Surrogate-model predictions for real and hypothetical materials (not first-principles results).

HfZr3Fe6Al2 (R3m) / ML-hybrid DFT (HSE06) / estimated band gap 0.00 eV
Sr11LuFe6W6O36 (P1) / ML-r²SCAN+U / mean electron mass 3.0 electron masses
Pm-3m ThTe(111) on P4/nmm LaOF(101) / ML-r²SCAN+rVV10 (remark: this method failed a lab check) / work of separation 1.28 J/m²
AlGaP (Al fraction 0.875)/In0.3125Al0.25Ga0.4375As0.3125Sb0.6875 on a (110) GaAs substrate / ML-HSE06 + spin-orbit coupling (remark: this method failed a lab check) / hole barrier from the first layer into the second -1.73 eV
Sr2Yb2P2Se3O15 (R3), (01-12) surface, from the bulk band edges / ML-DFT (r2SCAN) / ionization potential 6.30 eV
Sn27.3P5.2O67.5 glass / ML-DFT (r2SCAN) (remark: a learned potential made the glass) / static dielectric constant 12.9
Li2ZnCdSe4 (I-42m) / ML-r²SCAN+rVV10 / estimated band gap 0.21 eV
VSiTe3 (R-3) / ML-r²SCAN+rVV10 and PBEsol+U / electronic permittivity 15.0